Output of a DFT surrogate for known or invented materials (not simulated directly).

Br$_{4}$CsOW (C2), neutral vacant O site ($\mathrm{Va_{O}}$), O-rich by ML-r2SCAN => energy of formation 5.0 eV
TiSn9O20 (C2/m), neutral O vacancy, O-rich by ML-r2SCAN => energy of formation 4.3 eV
BeCd$_{4}$Se$_{5}$ (I$\bar{4}$m2), neutral vacant Se site ($\mathrm{Va_{Se}}$), Se-rich by ML-r2SCAN => energy of formation 2.5 eV
Rh$_{3}$Y (R$\bar{3}$m), neutral vacant Rh site ($\mathrm{Va_{Rh}}$), Rh-rich by ML-r2SCAN => energy of formation 1.3 eV
S$_{9}$Sb$_{2}$Y$_{4}$ (C2/c), neutral vacant S site ($\mathrm{Va_{S}}$), S-rich by ML-r2SCAN+rVV10 => energy of formation 2.4 eV
DyTaN₂ (Pnma, No. 62), neutral V_N center, μ_N at the N-rich limit by ML-r2SCAN => energy of formation 3.5 eV
AuCu$_{2}$Sc$_{3}$ (R$\bar{3}$m), neutral vacant Au site ($\mathrm{Va_{Au}}$), Au-rich by ML-r2SCAN => energy of formation 2.5 eV
AgAl3As2Te2 (P-4m2), neutral Ag vacancy, Ag-rich by ML-r2SCAN+rVV10 => energy of formation 0.1 eV